Estimated by a model fitted to DFT

| Formula | Symmetry | Case | Method | Remark | Result |
|---|---|---|---|---|---|
| zinc-blende AlAs | - | Zr interstitial in the +2 charge state | estimated r2SCAN | - | activation energy for migration 1.91 eV |
| zinc-blende ZnTe | - | nearest-neighbour configuration of the Mg-on-Zn substitution and Mg on the Zn sublattice | ML-estimated HSE06 | - | binding energy (positive if they attract) (Mg_Zn(0) + Mg_Zn(0) → Mg_Zn–Mg_Zn(0)) 0.06 eV |
| InGaZnO4 | P2/m | complex of bromine substituting for oxygen and sodium at an indium site, an ordered alloy | ML-HSE06 | - | binding energy (attraction positive) for Br_O(+2) + Na_In(0) → Br_O–Na_In(+2) 2.22 eV |
| α-Al2O3 | - | nearest-neighbor pair of Li replacing an Al atom and C replacing an O atom | ML-predicted HSE06 | shallow levels aren't counted | -3/-4 level, VBM-referenced 5.56 eV |
| ZnO | P63mc | H_i, q = -1, wurtzite | ML-estimated r2SCAN | - | long-range migration barrier 1.04 eV |
| diamond cubic Si | Fd-3m | Pd-on-Si substitution and Cr at an interstitial site side by side | surrogate HSE06 | shallow levels aren't counted | transition level above valence band (+1/0) 0.36 eV |
| w-AlN | - | Si on the Al sublattice with substitutional Se on the N site as its nearest neighbour | ML-estimated HSE06 | shallow levels aren't counted | +2/+1 level, VBM-referenced 4.23 eV |
| bulk hexagonal BN | - | C on the N site next to substitutional Sb on the B sublattice | estimated HSE06 | - | binding energy (positive if they attract) (C_N(0) + Sb_B(+2) → C_N–Sb_B(+2)) 1.22 eV |
| 4H-SiC | P63mc | nearest-neighbour pair of an empty C lattice site and the Sb_C substitutional defect | ML-predicted HSE06 | - | neutral-state association energy 2.86 eV |
| rutile SnO2 | - | N on O's site next to Si on Sn's site | ML-predicted HSE06 | - | pair binding energy for a Fermi level at the conduction band's bottom -0.13 eV |
| alpha-quartz SiO2 | P3221 | P_O substitutional defect and Ga occupying one Si site on neighbouring sites | ML-predicted HSE06 | - | charge-neutral pair binding energy 3.59 eV |
| InP | - | O replacing P paired with the vanadium interstitial | estimated HSE06 hybrid DFT | - | binding energy (positive if they attract) (between neutral defects) 1.04 eV |